Estimates, from a fitted model

# ML-estimated band gap energy [eV]; ML-estimated formation enthalpy [eV/atom]; ML-estimated atomic volume [Å³]; ML-estimated characteristic Debye temperature [kelvin]; ML-estimated incompressibility [GPa]
BaCe₂CdS₅ (I4/mcm, no. 140): 2.30 -2.1 25.1 260 60
Zn0.95Ga0.05P0.01Se0.99: 2.57 -0.8 22.7 270 64
Cu₂GeSe₁.₉S₁.₁: 1.18 -0.32 20.5 270 70
AlGa₂FeO₆: 2.71 -2.4 9.97 640 209
Gd₂CBr₂: 0.46 -1.5 25.3 210 35.8
K2Sb4S6.79Se0.21: 1.81 -0.60 27.4 190 20.9
TiSnTeS₂: 0.48 -0.9 23.8 210 33.0
Dy₂Bi₄Pb₄S₁₃: 0.91 -0.78 25.1 200 49.0